A fitted model's guesses for possibly hypothetical materials (not calculations).

InAl$_2$As$_3$ (space group P-4m2, tetragonal), V$_\text{As}$ defect | ML-HSE (remark: further charges may be stable) | transition level above valence band (+1/0): 1.1 eV